ML-DFT-r2SCAN gives orthorhombic ScAlAs₂ [#26] an E_coh per atom of 4.24 eV atom⁻¹.
ML-DFT-r2SCAN predicts that tetragonal Ca₂Ga₈Al [#123] has an E_coh per atom of 3.04 eV atom⁻¹.
ML-DFT-r2SCAN gives tetragonal VZn₂Rh [#123] an E_coh per atom of 3.56 eV atom⁻¹.
ML-DFT-r2SCAN gives orthorhombic Cs₂NaInP₂ [#72] an E_coh per atom of 2.55 eV atom⁻¹.